Estimates for ideal, clean interfaces

hexagonal Ti2InN(10-10) on a tetragonal IrO2(100) substrate by ML-r2SCAN+rVV10 -> work of separation 4.01 J m-2
hexagonal Ta5N6(10-10) on a rhombohedral Ga2O3(01-12) substrate by ML-r2SCAN+rVV10 (remark: this method failed a lab check: work of separation) -> work of separation 3.06 J m-2
Fm-3m Mg2Ge(110) on Pnma LaGaO3(100) by ML-r2SCAN+rVV10 -> work of separation 1.58 J m-2
R-3c IrF3(10-14) on Amm2 KNbO3(010) by ML-r2SCAN+rVV10 -> work of separation 2.3 J m-2
orthorhombic Bi2S3(100) on a cubic KZnF3(110) substrate by ML-r2SCAN+rVV10 -> work of separation 0.48 J m-2
cubic ThGe(100) on a TaN(11-20) (P-6m2) substrate by ML-r2SCAN+rVV10 -> work of separation 2.9 J m-2
orthorhombic Pd3B(001) on a cubic FeSi(110) substrate by ML-r2SCAN+rVV10 (remark: this method failed a lab check: work of separation) -> work of separation 3.54 J m-2
tetragonal Nb5Si3(100) on a cubic CaO(100) substrate by ML-r2SCAN+rVV10 (remark: this method failed a lab check: work of separation) -> work of separation 1.39 J m-2